Neural-network predictions for real and hypothetical materials.

At the ML-r²SCAN+rVV10 level, amorphous C-H (42 at.% H, balance C, 1.817 g/cc) (remark: a learned potential made the glass) shows a Young's modulus (Y) of 119 GPa.